Neural-network predictions for known or invented materials (not simulated directly).

When RbMg4Sb2As (#38) is calculated with ML-r²SCAN+rVV10, the V/N is 29.4 Å3/atom.